Estimates, from a fitted model

For each compound: ML-estimated fundamental band gap [eV]; ML-estimated volume per atom [Å³ per atom]
Na1.18Sr1.82CdAs2, 0.98 26.8
Zr3Nb3N6O4, 2.01 11.55
Lu4GaSbS9, 2.13 21.4
La4Si0.09Ge2.91S6O6 (space group R-3), 3.65 19.20
In0.9Ga0.1N, 1.12 14.98
Pr0.15Eu2.85Sc4O9, 2.53 13.25
KNdSnS4, 2.54 27.3
Cs0.2Rb1.8Co2S3O12, 3.86 14.20
Be0.4Zn0.6SiP2, 2.12 17.99
Ga0.71In0.29As0.86Sb0.14, 0.80 24.9
Tm3Ta2H6O10F5, 5.02 10.51
Ga1.5Co0.5O3, 3.24 10.13
Cu3Cd2Ga3S8, 2.18 20.2
Sb2H4Si2P2O9F2, 4.62 13.56
DyCrTeO6, 2.77 12.22
CoRuFeO4, 0.96 10.62
BaInLaO4, 4.04 16.03
Bi4Pd(TeO3)4, 1.81 16.74
Ga0.1TePb0.9, 0.38 32.8
SrLuRbSe3, 3.14 29.8
Cs0.25Rb0.75SmS2, 3.58 29.0
Sr2SiSe2S2, 3.23 26.0
Cs1.5Rb0.5ZnGe3Te8, 1.14 36.1
CuPb(PS3)2, 2.03 21.4